Source of all values: a machine-learned model estimating the named method's output, not calculations or measurements. Some random noise has been added.

Evaluating the work of adhesion (energy per area to part the interface into relaxed surfaces, leaving the impurity where the energy is lower) for CuZn(110)/MoB2(01-12) with 3.7 atoms/nm² of P between film and substrate (remark: not checked against measurements) with ML-predicted r2SCAN gives about 1.9 J/m2.
Modelling the Na(110)/corundum-type Al2O3(0001) interface after the addition of an amount of Al equivalent to 1.62 ML (remark: this method failed a lab check: a work of adhesion's change between two substrates) with ML-predicted r2SCAN+rVV10, one finds that the interfacial work of separation is 1.0 J/m2.
Property: interface segregation energy (referenced to the dopant inside the semiconductor, negative if the best interface site attracts it); system: an interstitial Mn atom at the PtAl2/Si(110) interface (remark: an idealized interface); ML-predicted r2SCAN value: -1.58 eV.
For the Au–Si complex (Au_i–Si_O) in m-hafnium oxide, the binding energy (positive if they attract) (between neutral defects) expected from ML-predicted HSE06 is about 1.89 eV.
For Te substituting for Ge at the junction of V3Si and Ge(110) (remark: an idealized interface), we find the ML-predicted r2SCAN dopant segregation energy (positive if the dopant prefers the semiconductor interior to every interface site) to be -2.1 eV.
For the interstitial trapping energy of the Au_i defect added to the vacancy-dopant cluster B4V in diamond cubic elemental silicon (remark: all defects neutral), ML-predicted HSE06 yields 4.70 eV.
When an O substitutional on Sb next to a Mg substitutional on Ga in zinc-blende GaSb (#216) is treated with ML-predicted HSE06, the E_b (neutral defects, energy released on pairing) is about 2.15 eV.
The ML-predicted HSE06 functional places the E_bind for neutral pair from neutral constituents (> 0 is attractive) for a defect pair of a substitutional Ni impurity at the Ge site and a substitutional Pd impurity at the Si site in zinc blende GeSi (F-43m, alloy with ordered site occupancy) at 0.97 eV.
The ML-predicted HSE06 functional places the incremental interstitial binding energy for the Ni interstitial held at a dopant-vacancy complex of composition Bi4V in diamond-cubic germanium (Fd-3m) (remark: all defects neutral) at 0.5 eV.
For the binding energy of the complex for neutral pair from neutral constituents (energy released on pairing) of the gold-nitrogen pair (Auᵢ–N_O) in cuprite (Cu₂O), ML-predicted HSE06 yields 0.69 eV.
ML-predicted r2SCAN | Sb substituting for Si at the junction of TiAl2 and Si(111) (remark: an idealized interface) | segregation energy per atom (most stable interface position minus a position inside the semiconductor) | about -0.4 eV
ML-predicted r2SCAN puts the relaxed separation work (lower of the values for leaving the impurity on the film or on the substrate) for the Pt3Sn(111)/O-terminated PdCoO2(0001) junction incorporating F at 0.33 monolayer coverage (remark: not checked against measurements) at 0.5 J/m2.
Q: What is the ML-predicted r2SCAN+rVV10 film-substrate work of separation (including relaxation, with the impurity remaining on the surface where it is more stable) for a layer of Pd(111) on a substrate of α-cristobalite-type SiO2(101) with Cl at 0.42 monolayer coverage sandwiched between them (remark: this method failed a lab check: a work of adhesion's change between two substrates)? A: about 0.5 J/m2.
For the Pt3Sn(111)/O-terminated PdCoO2(0001) junction incorporating C impurities at 3.4e14 cm⁻² (remark: this method has passed no lab check, and failed one on pairs that react), the work of separation (relaxed separated slabs minus the joined interface, per unit area, with the impurity on its preferred side) expected from ML-predicted r2SCAN+rVV10 is about 2.5 J/m2.
Checked the ML-predicted HSE06 binding energy (positive if they attract) (between neutral defects) for Mn on Ga's site next to S on Sb's site in zinc-blende GaSb (F-43m) and got 1.2 eV.
Evaluating the interface segregation energy (lowest-energy interface site minus semiconductor bulk site) for Zn on the Si sublattice at the junction of Be and SiGe(001) (remark: an idealized interface) with ML-predicted r2SCAN gives -1.0 eV.
For reference, the ML-predicted r2SCAN bulk-to-interface segregation energy for As substituting for Si where TiN (rock salt) meets Si(110) (remark: an idealized interface) is -0.9 eV.
This section concerns the a-In0.9P0.1O1.6/Si(001) interface with an interstitial Au atom (remark: an idealized interface; a learned potential made the glass), whose interfacial segregation energy (energy at the preferred interface site, taking the semiconductor interior as zero) in ML-predicted r2SCAN is -1.96 eV.
